Estimates from a network trained on simulations for possibly hypothetical materials (not first-principles results).

Q: What does ML-r2SCAN give for CaAl₂ in Imma, No. 74?
A: The elastic constant C66 is 42.9 GPa.

Q: What does ML-r2SCAN give for NdPdGa in Pnma, No. 62?
A: The elastic constant C66 is 17.5 GPa.